Machine-learning estimates, not calculations

ML-predicted r2SCAN+rVV10 predicts that Pnma PdSi(111) on P63/mmc AuSn(10-11) has a work of separation of 1.9 J/m2.
ML-predicted r2SCAN+rVV10 predicts that P63/mmc Dy(10-11) on Fm-3m TiN(100) has a work of separation of 2.3 J/m2.
ML-predicted r2SCAN+rVV10 predicts that P-3m1 Ge2As2Te5(0001) on F-43m LiZnN(110) has a work of separation of 0.5 J/m2.
ML-predicted r2SCAN+rVV10 gives P4/mbm RbAlF4(001) on P4/nmm BaHCl(001) a work of separation of 0.1 J/m2.
ML-predicted r2SCAN+rVV10 predicts that the interface between Ga(010) and Sr-terminated orthorhombic perovskite-type SrHfO3(101) (remark: this method failed a lab check: a work of adhesion's change between two substrates) has a work of separation of 0.9 J/m2.
ML-predicted r2SCAN+rVV10 predicts that the interface between Cu(001) and rock salt-type VC(110) (remark: this method has passed no lab check, and failed one on pairs that react) has a work of separation of 3.8 J/m2.
ML-predicted r2SCAN+rVV10 gives the interface between Pb(111) and ZrO2(001) (tetragonal zirconia type) (remark: this method failed a lab check: a work of adhesion's change between two substrates) a work of separation of 0.4 J/m2.
ML-predicted r2SCAN+rVV10 predicts that P4132 Ta3Al2C(110) on P4/nmm Ta2Se(001) has a work of separation of 1.2 J/m2.
ML-predicted r2SCAN+rVV10 gives P41212 Ti5Si4(101) on I4/mmm Sr4As2O(001) (remark: this method failed a lab check: work of separation) a work of separation of 1.2 J/m2.
ML-predicted r2SCAN+rVV10 predicts that P4/mmm CoPt(001) on C2/m AlNbO4(20-1) (remark: this method failed a lab check: work of separation) has a work of separation of 0.9 J/m2.
ML-predicted r2SCAN+rVV10 gives P6/mmm TiB2(10-12) on P63/m Nb3S4(11-20) a work of separation of 2.2 J/m2.
ML-predicted r2SCAN+rVV10 predicts that Pm-3m ThRh3(100) on P63/mmc Mg(0001) has a work of separation of 4 J/m2.
ML-predicted r2SCAN+rVV10 gives P63/mmc MoSe2(0001) on R-3 CaPtF6(11-20) a work of separation of 0.4 J/m2.
ML-predicted r2SCAN+rVV10 gives R-3 La4Ti3O12(0001) on Pnna BiNbO4(010) a work of separation of 1 J/m2.
ML-predicted r2SCAN+rVV10 gives P63/mmc Nb2GaC(0001) on P-4m2 AlGaAs2(112) [zincblende (110)] (remark: this method failed a lab check: work of separation) a work of separation of 2.9 J/m2.
ML-predicted r2SCAN+rVV10 predicts that Pm-3m YZn(100) on P4/mmm MnPt(001) has a work of separation of 3.4 J/m2.
ML-predicted r2SCAN+rVV10 gives Pm-3m HfIr3(111) on Fm-3m CoSi2(111) a work of separation of 4.4 J/m2.
ML-predicted r2SCAN+rVV10 predicts that the interface between Pb(001) and CrB-type TaB(101) (remark: this method has passed no lab check, and failed one on pairs that react) has a work of separation of 1.9 J/m2.
ML-predicted r2SCAN+rVV10 gives P6/mmm ThIr5(11-21) on Cmcm CaTi2O4(010) a work of separation of 2.9 J/m2.
ML-predicted r2SCAN+rVV10 gives the interface between La(001) and ZrO2-terminated cubic perovskite-type BaZrO3(001) (remark: this method failed a lab check: a work of adhesion's change between two substrates) a work of separation of 1.7 J/m2.
ML-predicted r2SCAN+rVV10 predicts that P3121 GeO2(10-11) on Pnnm RuSb2(101) has a work of separation of 1.8 J/m2.
ML-predicted r2SCAN+rVV10 predicts that Fm-3m CdO(100) on F-43m ZnS(100) has a work of separation of 1 J/m2.
ML-predicted r2SCAN+rVV10 predicts that Imma BaAg2(011) on Pm-3m SrMg(100) has a work of separation of 1.2 J/m2.
ML-predicted r2SCAN+rVV10 predicts that Pnma AlO2H(100) on Fm-3m PbS(110) has a work of separation of 0.5 J/m2.